Values estimated by a neural network for real and hypothetical materials (not first-principles results)

Within ML-r2SCAN+rVV10, the HfN (100)/1L MoTe2 contact is found to have a unrelaxed work of separation of 1.43 J/m².
Within ML-r2SCAN+rVV10, the PdTe2/1L TiS3 contact is found to have a unrelaxed work of separation of 0.32 J/m².
Within ML-r2SCAN+rVV10, the NiAl (110)/1L PtS2 contact is found to have a unrelaxed work of separation of 1.35 J/m².
Within ML-r2SCAN+rVV10, the Ti3C2Cl2/1L SnS contact is found to have a unrelaxed work of separation of 0.25 J/m².
monolayer Bi2Se3 on Au(110) was studied in ML-r2SCAN+rVV10, where its unrelaxed work of separation equals 0.82 J/m².
monolayer Sb2Te3 on Td-WTe2 was studied in ML-r2SCAN+rVV10, where its unrelaxed work of separation equals 0.26 J/m².
Within ML-r2SCAN+rVV10, the PdTe2/1L PtSe2 contact is found to have a unrelaxed work of separation of 0.31 J/m².
the MoSi2 (110)/1L h-BN contact was studied in ML-r2SCAN+rVV10, where its unrelaxed work of separation equals 0.36 J/m².
Within ML-r2SCAN+rVV10, the Ru (0001)/1L BiOCl contact is found to have a unrelaxed work of separation of 0.58 J/m².
Within ML-r2SCAN+rVV10, the Al (100)/1L MoTe2 contact is found to have a unrelaxed work of separation of 0.41 J/m².
Within ML-r2SCAN+rVV10, the 1T-TaSe2/1L MoTe2 contact is found to have a unrelaxed work of separation of 0.33 J/m².
Within ML-r2SCAN+rVV10, the Mg (0001)/1L PdS2 contact is found to have a unrelaxed work of separation of 2.98 J/m².
Within ML-r2SCAN+rVV10, monolayer MoSSe (S side down) on Sc(0001) is found to have a unrelaxed work of separation of 3.03 J/m².
the Ru (0001)/1L MoSSe (S side down) contact was studied in ML-r2SCAN+rVV10, where its unrelaxed work of separation equals 1.68 J/m².
monolayer HfSe2 on PdTe2 was studied in ML-r2SCAN+rVV10, where its unrelaxed work of separation equals 0.26 J/m².
Within ML-r2SCAN+rVV10, the Zn (10-10)/1L ZrS3 contact is found to have a unrelaxed work of separation of 0.38 J/m².
Within ML-r2SCAN+rVV10, monolayer HfSe2 on Ta2Se is found to have a unrelaxed work of separation of 0.38 J/m².
the NbS2/1L MoSSe (Se side down) contact was studied in ML-r2SCAN+rVV10, where its unrelaxed work of separation equals 0.36 J/m².
monolayer HfS2 on Cu(100) was studied in ML-r2SCAN+rVV10, where its unrelaxed work of separation equals 1.08 J/m².
the Ti (0001)/1L Bi2Te3 contact was studied in ML-r2SCAN+rVV10, where its unrelaxed work of separation equals 3.75 J/m².
Within ML-r2SCAN+rVV10, the Rh (100)/1L α-In2Se3 (octahedral In down) contact is found to have a unrelaxed work of separation of 3.63 J/m².
Within ML-r2SCAN+rVV10, the Sc (0001)/1L WSi2N4 contact is found to have a unrelaxed work of separation of 0.76 J/m².
the ZrSiS/1L α-In2Se3 (octahedral In down) contact was studied in ML-r2SCAN+rVV10, where its unrelaxed work of separation equals 0.33 J/m².
the TiTe2/1L h-BN contact was studied in ML-r2SCAN+rVV10, where its unrelaxed work of separation equals 0.25 J/m².
Within ML-r2SCAN+rVV10, the 1T-TaSe2/1L GeS contact is found to have a unrelaxed work of separation of 0.32 J/m².
monolayer SnO on W(100) was studied in ML-r2SCAN+rVV10, where its unrelaxed work of separation equals 2.70 J/m².
the TaC (100)/1L HfS2 contact was studied in ML-r2SCAN+rVV10, where its unrelaxed work of separation equals 1.04 J/m².
Within ML-r2SCAN+rVV10, the VN (100)/1L MoTe2 contact is found to have a unrelaxed work of separation of 0.61 J/m².
Within ML-r2SCAN+rVV10, the MoSi2 (110)/1L HfS2 contact is found to have a unrelaxed work of separation of 0.76 J/m².
the CoSi2 (110)/1L PdSe2 contact was studied in ML-r2SCAN+rVV10, where its unrelaxed work of separation equals 2.53 J/m².
Within ML-r2SCAN+rVV10, monolayer GeS on Pt(110) is found to have a unrelaxed work of separation of 3.66 J/m².
the TaN (100)/1L MoSe2 contact was studied in ML-r2SCAN+rVV10, where its unrelaxed work of separation equals 1.36 J/m².